Machine-learning estimates (not simulated directly).

Task: estimate the ML-r2SCAN+rVV10 with HSE06 band edges result for a F substitutional on S in mercuric sulfide (HgS) in F-43m, cubic (remark: further charges may be stable).
Answer: charge-state transition level (+/0) referenced to the VBM 0.38 eV